SrCaMgSi2O7 (space group P21)
functional: ML-DFT (r2SCAN)
εs: 9.8

BaCu₂Se₂(001) covered by Ta(111)
functional: ML-r2SCAN+rVV10 with HSE06 band edges
remark: this method failed a lab check
n-SBH: 1.00 eV

orthorhombic Cu₂MnTiSe₄ (space group No. 31), neutral vacant Ti site (Va_Ti), Ti-rich
functional: ML-DFT (r2SCAN)
E_f: 4.25 eV

bilayer InSiS₃
functional: ML-r2SCAN+rVV10
remark: this method failed a lab check
work of separation: 0.242 J/m²